Machine-learning estimates, not calculations

ML-estimated r2SCAN+rVV10 run on CuAu(101) on HfO2(100) (polar orthorhombic hafnia structure) (remark: this method failed a lab check: a work of adhesion's change between two substrates) finished: work of separation = 0.9 J/m²
ML-estimated r2SCAN+rVV10 run on Pnma Ru2Si(001) on Pm-3m BaZrO3(100) (remark: this method failed a lab check: work of separation) finished: work of separation = 1.54 J/m²
ML-estimated r2SCAN+rVV10 run on TiO (20-1) [C2/m]/NiB (111) [Cmcm] interface finished: work of separation = 2.99 J/m²
ML-estimated r2SCAN+rVV10 run on Ti3SiC2 (0001) [P6_3/mmc]/VH2 (110) [Fm-3m] interface finished: work of separation = 3.63 J/m²
ML-estimated r2SCAN+rVV10 run on Rh (111) on top of VN (110) (rock salt structure) (remark: this method has passed no lab check, and failed one on pairs that react) finished: work of separation = 4.14 J/m²
ML-estimated r2SCAN+rVV10 run on MoP2 (010) [Cmc2_1]/TiGa3 (112) [I4/mmm] interface finished: work of separation = 1.96 J/m²
ML-estimated r2SCAN+rVV10 run on TiAl(101) on PdCoO2(01−12) (delafossite structure) (remark: this method has passed no lab check, and failed one on pairs that react) finished: work of separation = 3.55 J/m²
ML-estimated r2SCAN+rVV10 run on CuAu (101) on top of Sb2O3 (100) (valentinite structure) (remark: this method failed a lab check: a work of adhesion's change between two substrates) finished: work of separation = 0.47 J/m²
ML-estimated r2SCAN+rVV10 run on Zr2Se (010) [Pnnm]/PtTe2 (0001) [P-3m1] interface finished: work of separation = 1.8 J/m²
ML-estimated r2SCAN+rVV10 run on P42/mnm MoO2(100) on I41md TaAs(103) finished: work of separation = 0.81 J/m²
ML-estimated r2SCAN+rVV10 run on TiNiSn (110) [F-43m]/CdSe (110) [F-43m] interface finished: work of separation = 1.86 J/m²
ML-estimated r2SCAN+rVV10 run on ScPt3 (100) [Pm-3m]/Rh (111) [Fm-3m] interface finished: work of separation = 4.45 J/m²
ML-estimated r2SCAN+rVV10 run on Co2AlSi2 (01-11) [P-3m1]/Bi2Ti4O11 (201) [C2/c] interface (remark: this method failed a lab check: work of separation) finished: work of separation = 1.36 J/m²
ML-estimated r2SCAN+rVV10 run on ZrW2 (110) [Fd-3m]/CoPt (101) [P4/mmm] interface finished: work of separation = 4.5 J/m²
ML-estimated r2SCAN+rVV10 run on KTbS2 (0001) [R-3m]/SrZrO3 (100) [Pm-3m] interface finished: work of separation = 0.42 J/m²
ML-estimated r2SCAN+rVV10 run on ZrGe2 (021) [Cmcm]/BaTi2O5 (10-1) [C2] interface (remark: this method failed a lab check: work of separation) finished: work of separation = 1.36 J/m²
ML-estimated r2SCAN+rVV10 run on LaZn5 (10-10) [P6/mmm]/NbAs2 (20-1) [C2/m] interface finished: work of separation = 2.61 J/m²
ML-estimated r2SCAN+rVV10 run on NdS (100) [Fm-3m]/CsPbBr3 (010) [Pnma] interface (remark: this method failed a lab check: work of separation) finished: work of separation = 0.82 J/m²
ML-estimated r2SCAN+rVV10 run on Ta5Si3 (101) [I4/mcm]/SnWO4 (010) [Pnna] interface (remark: this method failed a lab check: work of separation) finished: work of separation = 2.21 J/m²
ML-estimated r2SCAN+rVV10 run on Ag (110) [Fm-3m]/Te (10-10) [P3_121] interface (remark: this method failed a lab check: work of separation) finished: work of separation = 1.11 J/m²
ML-estimated r2SCAN+rVV10 run on C (0001) [P6_3/mmc]/Zn2SnO4 (001) [Imma] [spinel (100)] interface (remark: this method failed a lab check: work of separation) finished: work of separation = 0.44 J/m²
ML-estimated r2SCAN+rVV10 run on VB (010) [Cmcm]/LiBr (100) [Fm-3m] interface (remark: this method failed a lab check: work of separation) finished: work of separation = 0.77 J/m²
ML-estimated r2SCAN+rVV10 run on Pm-3m LaMg(110) on I4/m Ti5Se4(100) finished: work of separation = 1.23 J/m²
ML-estimated r2SCAN+rVV10 run on CaAgAs (10-10) [P-62m]/SrAgP (10-12) [P6_3/mmc] interface finished: work of separation = 1.36 J/m²